A fitted model's guesses for possibly hypothetical materials:

ScAgZn4 in F-43m | ML-r2SCAN | room-temperature resistivity 27 μΩ-cm
CrGe in Cm | ML-r2SCAN | room-temperature resistivity 97 μΩ-cm
Ba12Sr4Ge3Te8I9 in P4mm | ML-r2SCAN | room-temperature resistivity 84 μΩ-cm
Ni5TlAs in P4/mmm | ML-r2SCAN | room-temperature resistivity 18 μΩ-cm
AuRh8Ag7VMg7 in P3m1 | ML-PBEsol | room-temperature resistivity 16 μΩ-cm
PtIrHfMg in F-43m | ML-r2SCAN | room-temperature resistivity 14 μΩ-cm
Pt5GeAs in P4/mmm | ML-PBEsol + SOC | room-temperature resistivity 50 μΩ-cm
TlCe3 in Pm-3m | ML-r2SCAN | room-temperature resistivity 77 μΩ-cm